Surrogate-model predictions

| compound | theory | remark | result |
|---|---|---|---|
| cubic Co(100) grown on trigonal CaO2H2(0001) | estimated r²SCAN+rVV10 | this method failed a lab check: work of separation | ideal work of separation (W_sep) 0.26 J/m² |
| cubic BeS(110) grown on cubic KH(110) | estimated r²SCAN+rVV10 | - | ideal work of separation (W_sep) 0.36 J/m² |
| hexagonal Hf(10-10) grown on cubic KI(100) | estimated r²SCAN+rVV10 | this method failed a lab check: work of separation | ideal work of separation (W_sep) 0.74 J/m² |
| LiCl(110) covered by Y(0001) | estimated r²SCAN+rVV10 | this method failed a lab check: a work of adhesion's change between two substrates | separation work 0.73 J/m² |